amorphous Y<sub>2</sub>O<sub>3</sub>-Ta<sub>2</sub>O<sub>5</sub>-SiO<sub>2</sub>-La<sub>2</sub>O<sub>3</sub> (29.1 mol% SiO<sub>2</sub>, 22.2 mol% Ta<sub>2</sub>O<sub>5</sub> and 3.4 mol% La<sub>2</sub>O<sub>3</sub>, balance Y<sub>2</sub>O<sub>3</sub>) | ML-HSE06 (remark: a learned potential made the glass) | predicted gap with tail states: 5.14 eV
melt-quenched amorphous Si₀.₃₃Sr₀.₂₉La₀.₂₁Ti₀.₁₇O₁.₆₀₅ | ML-HSE06 (remark: a learned potential made the glass) | predicted gap with tail states: 4.89 eV
amorphous Sr38Sc32Si30 oxide | ML-HSE06 (remark: a learned potential made the glass) | predicted gap with tail states: 5.25 eV
amorphous Ge33Te53Se14 | ML-HSE06 (remark: a learned potential made the glass) | predicted E_g excluding tail states: 1.35 eV
melt-quenched amorphous Si₀.₈₄Al₀.₁₆O₁.₉₂ | ML-r²SCAN (remark: a learned potential made the glass) | predicted gap with tail states: 5.05 eV
melt-quenched amorphous As₄Ga₁₅Ge₂₅Si₂₂Te₃₄ | ML-r²SCAN+D3 (remark: a learned potential made the glass) | predicted E_g excluding tail states: 1.25 eV
melt-quenched amorphous Ta₀.₃₅Si₀.₃₅Y₀.₃OxNy (N/(N+O) = 0.29) | ML-HSE06 (remark: a learned potential made the glass) | predicted gap with tail states: 3.77 eV
amorphous Ge32Ga5Sb5Te50Se8 | ML-r²SCAN+D3 (remark: a learned potential made the glass) | predicted E_g excluding tail states: 1.01 eV
amorphous Si88Al12 oxynitride with 38% N | ML-HSE06 (remark: a learned potential made the glass) | predicted gap with tail states: 4.71 eV
amorphous Ge18Ga19Si15Se30Te18 | ML-r²SCAN+D3 (remark: a learned potential made the glass) | predicted E_g excluding tail states: 1.48 eV
amorphous Si69Al29Sr2 oxynitride with 10% N | ML-HSE06 (remark: a learned potential made the glass) | predicted gap with tail states: 5.07 eV
melt-quenched amorphous Ge₀.₉₃Sr₀.₀₇OxNy (N/(N+O) = 0.22) | ML-r²SCAN (remark: a learned potential made the glass) | predicted gap with tail states: 2.69 eV
amorphous Al70Sb30 oxide | ML-HSE06 (remark: a learned potential made the glass) | predicted gap with tail states: 4.29 eV
melt-quenched amorphous Se₈Si₂₈Te₆₄ | ML-HSE06 (remark: a learned potential made the glass) | predicted E_g excluding tail states: 1.77 eV
amorphous Y45As36Al12Ti7 oxynitride with 16% N | ML-r²SCAN (remark: a learned potential made the glass) | predicted gap with tail states: 2.97 eV
amorphous Se50Te50 | ML-HSE06 (remark: a learned potential made the glass) | predicted E_g excluding tail states: 1.38 eV